{"formula": "Ca6Ge2NF", "sg": "Fm-3m, #225", "xc": "ML-r²SCAN+rVV10", "predicted energy band gap [eV]": 0.44}
{"formula": "potassium hexafluorogallate", "sg": "Fm-3m, #225", "xc": "ML-r²SCAN", "predicted energy band gap [eV]": 7.00}
{"formula": "SnSc2O4", "sg": "P2_1/c, #14", "xc": "ML-r²SCAN+rVV10", "predicted energy band gap [eV]": 2.09}
{"formula": "TiZr2NaF11", "sg": "C2/m, #12", "xc": "ML-r²SCAN+U+rVV10", "predicted energy band gap [eV]": 1.17}
{"formula": "Ti6C4Sb3", "sg": "P-6m2", "xc": "ML-r²SCAN", "predicted energy band gap [eV]": 0.00}
{"formula": "In2K3NaI6", "sg": "C2/m, #12", "xc": "ML-r²SCAN+rVV10", "predicted energy band gap [eV]": 3.03}
{"formula": "Li4Mn8Cr3AlO16", "sg": "Pmmm", "xc": "ML-r²SCAN+U", "predicted energy band gap [eV]": 1.14}
{"formula": "IrRhYB2", "sg": "I-4m2, #119", "xc": "ML-r²SCAN", "predicted energy band gap [eV]": 0.00}
{"formula": "TlKO2", "sg": "Cmc2_1, #36", "xc": "ML-r²SCAN", "predicted energy band gap [eV]": 1.09}
{"formula": "Zn14Mg3Y3Ge4", "sg": "P-42m, #111", "xc": "ML-r²SCAN", "predicted energy band gap [eV]": 0.00}
{"formula": "In2ZnSiP4", "sg": "Pc, #7", "xc": "ML-r²SCAN+rVV10", "predicted energy band gap [eV]": 1.69}
{"formula": "Sn3Hf6C4", "sg": "P6_3/mmc, #194", "xc": "ML-r²SCAN", "predicted energy band gap [eV]": 0.00}
{"formula": "Nb2TiZrO6N2", "sg": "P-1, #2", "xc": "ML-r²SCAN", "predicted energy band gap [eV]": 2.30}
{"formula": "AlZnRh2", "sg": "Pmma, #51", "xc": "ML-r²SCAN", "predicted energy band gap [eV]": 0.00}
{"formula": "palladium disulfide", "sg": "Pmmn, #59", "xc": "ML-r²SCAN+rVV10", "predicted energy band gap [eV]": 0.14}
{"formula": "GaDy4SbS9", "sg": "Aea2, #41", "xc": "ML-r²SCAN", "remark": "4f levels left out", "predicted energy band gap [eV]": 2.63}